# Machine-learning estimates for materials that may not exist (not calculations)

## Na2B2Se7 in C2/c
ML-r2SCAN with spin–orbit coupling results
valence spin splitting: 0.00 meV

## Sc5NiAl4 in P1, no. 1
ML-r2SCAN meta-GGA results
spin polarisation of current: 2 %

## Immm V3B4(001) on R-3m MgCN2(01-12)
ML-r2SCAN+rVV10 results
interface dipole: 1.44 eV

## MgTiO3(01-12)/InGa3N4(010) [wurtzite (11-20)] junction
ML-r2SCAN+rVV10 results
interface dipole: -0.61 eV